Values estimated by a neural network for known or invented materials (not calculations)

Formula	Space group	Functional	Direct optical absorption onset E_onset at 10 μm⁻¹ [eV]
Ca5V4Cu7O22	P21/m	ML-r2SCAN+U shifted to the HSE06 gap	3.80
monoclinic C16H17F3N2O2	C2/c, No. 15	ML-r2SCAN+rVV10 shifted to the HSE06 gap	4.79
monoclinic RbSb2F11	P21/c, No. 14	ML-r2SCAN shifted to the HSE06 gap	8.04
monoclinic Ba2PdGeO6	P2, No. 3	ML-r2SCAN shifted to the HSE06 gap	3.18